Estimates, from a fitted model

Columns: ML-estimated formation enthalpy [eV/atom]; ML-estimated highest optical mode frequency [THz]; ML-estimated Debye temperature [K]; ML-estimated heat conductivity [W/(cm K)]; ML-estimated polycrystalline Young's modulus [GPa]
Al₃Pt | -0.68 12 387 0.22 169
TlSbS₃O₁₂ | -1.42 39 270 0.017 40.8
Lu₃Hg₂I₁₁ | -1.18 5.2 98.9 0.0056 18.1
CuPt2Sb | -0.32 5.5 190 0.23 102
HfTiFe₁₁ | -0.13 11 400 0.14 201
RbYbCl₄ | -2.51 8.0 170 0.010 26.3
In₂Mo₃S₁₂ | -0.52 16 197 0.021 26.9
Gd11Nb3O24 | -3.61 24 418 0.010 183
C3S | 0.29 60 305 0.17 26.7
Cu0.02Mg0.98AsO5.5H4 | -1.57 93 464 0.027 69
LaNi₁₃ | -0.12 9.0 399 0.39 191
Cu3NbO4 | -1.50 23 291 0.018 63
TeNi₃ | -0.17 7.7 266 0.18 115
EuMg3Si2 | -0.43 9.4 388 0.030 97
La2Fe17 (R-3m) | -0.01 9.7 348 0.11 153
RbNa₂ | 0.01 4.3 107 0.35 3.98
Sb₃Ru | -0.23 7.3 269 0.047 144
Hg₃Te₄ | -0.13 4.8 128 0.0064 35.1
Mo₀.₈₅S₀.₁₅CaO₃ | -2.64 27 402 0.028 93
Nd₂SeO₆ | -2.66 25 387 0.031 133
TlIF₂ | -1.39 11 125 0.0066 21.8
BeTeO₄ | -1.75 29 514 0.18 162
RhAs₂.₈₂Ge₀.₁ | -0.40 9.1 360 0.08 185
Eu2OS2 | -2.59 12 268 0.021 90